According to ML-r²SCAN+rVV10, amorphous Si<sub>0.63</sub>B<sub>0.22</sub>Ge<sub>0.08</sub>Ti<sub>0.07</sub>O<sub>1.89</sub> (remark: a learned potential made the glass) has an energy of formation ΔE<sub>f</sub> of -2.80 eV/atom.
At the ML-r²SCAN+rVV10 level, amorphous Al<sub>0.59</sub>Si<sub>0.41</sub>O<sub>x</sub>N<sub>y</sub> (N/(N+O) = 0.76) (remark: a learned potential made the glass) shows an energy of formation ΔE<sub>f</sub> of -1.66 eV/atom.
At the ML-r²SCAN+rVV10 level, amorphous Hf<sub>0.45</sub>Ti<sub>0.41</sub>Si<sub>0.14</sub>O<sub>2</sub> (remark: a learned potential made the glass) shows an energy of formation ΔE<sub>f</sub> of -3.44 eV/atom.
According to ML-r²SCAN+rVV10, amorphous Nb<sub>0.8</sub>La<sub>0.13</sub>Si<sub>0.07</sub>O<sub>2.335</sub> (remark: a learned potential made the glass) has an energy of formation ΔE<sub>f</sub> of -2.98 eV/atom.
At the ML-DFT (r2SCAN) level, Al<sub>21</sub>Ni<sub>17</sub>Ta<sub>62</sub> glass (remark: a learned potential made the glass) shows an energy of formation ΔE<sub>f</sub> of -0.07 eV/atom.
According to ML-r²SCAN+rVV10, amorphous As<sub>6</sub>In<sub>9</sub>Se<sub>22</sub>Te<sub>63</sub> (remark: a learned potential made the glass) has an energy of formation ΔE<sub>f</sub> of -0.03 eV/atom.
According to ML-r²SCAN+rVV10, amorphous Ga<sub>27</sub>Ge<sub>32</sub>S<sub>41</sub> (remark: a learned potential made the glass) has an energy of formation ΔE<sub>f</sub> of -0.33 eV/atom.
According to ML-r²SCAN+rVV10, amorphous B78H22 at 2.191 g/cm³ (remark: a learned potential made the glass) has an energy of formation ΔE<sub>f</sub> of 0.16 eV/atom.
At the ML-r²SCAN+rVV10 level, amorphous Sb<sub>16</sub>Te<sub>26</sub>Ti<sub>58</sub> (remark: a learned potential made the glass) shows an energy of formation ΔE<sub>f</sub> of -0.43 eV/atom.
According to ML-r²SCAN+rVV10, amorphous In<sub>0.62</sub>Sn<sub>0.27</sub>Sc<sub>0.11</sub>O<sub>1.635</sub> (remark: a learned potential made the glass) has an energy of formation ΔE<sub>f</sub> of -1.98 eV/atom.
According to ML-r²SCAN+rVV10, amorphous As<sub>26</sub>Ge<sub>20</sub>Se<sub>17</sub>Te<sub>37</sub> (remark: a learned potential made the glass) has an energy of formation ΔE<sub>f</sub> of 0.03 eV/atom.
According to ML-r²SCAN+rVV10, amorphous K<sub>0.7</sub>Ti<sub>0.3</sub>O<sub>0.95</sub> (remark: a learned potential made the glass) has an energy of formation ΔE<sub>f</sub> of -2.52 eV/atom.
According to ML-r²SCAN+rVV10, amorphous Ta55Mo45 oxide (remark: a learned potential made the glass) has an energy of formation ΔE<sub>f</sub> of -2.69 eV/atom.
At the ML-r²SCAN+rVV10 level, amorphous Hf<sub>0.56</sub>Sr<sub>0.34</sub>La<sub>0.1</sub>O<sub>1.61</sub> (remark: a learned potential made the glass) shows an energy of formation ΔE<sub>f</sub> of -3.61 eV/atom.
According to ML-r²SCAN+rVV10, amorphous Al<sub>0.84</sub>Mg<sub>0.11</sub>Nb<sub>0.05</sub>O<sub>1.495</sub> (remark: a learned potential made the glass) has an energy of formation ΔE<sub>f</sub> of -3.18 eV/atom.
At the ML-r²SCAN+rVV10 level, amorphous B<sub>25</sub>C<sub>62</sub>N<sub>13</sub> (ρ = 2.342 g/cm³) (remark: a learned potential made the glass) shows an energy of formation ΔE<sub>f</sub> of 0.17 eV/atom.